Estimates, from a fitted model

At ambient conditions the ML-estimated formation enthalpy of Cu2TiO4 is -2.0 eV per atom.
Cs2RuCl6 has a room-temperature ML-estimated formation enthalpy of -1.41 eV/atom.